# Predictions of a model fitted to DFT for materials that may not exist (not calculations)

rhombohedral Ga4Ir2Mn (space group R-3m, No. 166)
functional: ML-r2SCAN meta-GGA
longitudinal sound speed: 4.56 km/s

orthorhombic GaCo2Pr2C (space group Immm, No. 71)
functional: ML-r2SCAN meta-GGA
longitudinal sound speed: 4.45 km/s

tetragonal BiZn3Au4La2 (space group P-4m2, No. 115)
functional: ML-r2SCAN meta-GGA
longitudinal sound speed: 3.11 km/s

KAgV2Te2O12 (space group Cc)
functional: ML-HSE06 hybrid DFT
longitudinal sound speed: 5.00 km/s

Cs3Ni2O4 (space group P21/m)
functional: ML-r2SCAN+U
longitudinal sound speed: 3.10 km/s

KRuMo2O8 (space group C2/m)
functional: ML-r2SCAN+U
longitudinal sound speed: 4.20 km/s

orthorhombic Rh5Ba2Sb4 (space group Fmmm, No. 69)
functional: ML-r2SCAN meta-GGA
longitudinal sound speed: 4.09 km/s

tetragonal GaZn2Sc (space group P4/mmm, No. 123)
functional: ML-r2SCAN meta-GGA
longitudinal sound speed: 4.98 km/s

tetragonal FeGe5Pd3Rh2 (space group P4/m, No. 83)
functional: ML-r2SCAN meta-GGA
longitudinal sound speed: 4.78 km/s

tetragonal CrTiGe6 (space group P4/mmm, No. 123)
functional: ML-r2SCAN meta-GGA
longitudinal sound speed: 5.21 km/s

tetragonal Rh2TiSi2 (space group I4/mmm, No. 139)
functional: ML-r2SCAN meta-GGA
longitudinal sound speed: 6.55 km/s

orthorhombic MoNb2InO6 (space group Amm2, No. 38)
functional: ML-r2SCAN meta-GGA
longitudinal sound speed: 4.71 km/s

Th2TaTe6 (space group R3m)
functional: ML-r2SCAN meta-GGA
longitudinal sound speed: 2.44 km/s

trigonal Ti4Si2ON (space group P-3m1, No. 164)
functional: ML-r2SCAN meta-GGA
longitudinal sound speed: 8.40 km/s

GaAl3(BO3)4 (space group R32)
functional: ML-r2SCAN meta-GGA
longitudinal sound speed: 9.92 km/s

triclinic OsO2F2 (space group P-1, No. 2)
functional: ML-r2SCAN+U+rVV10
longitudinal sound speed: 3.27 km/s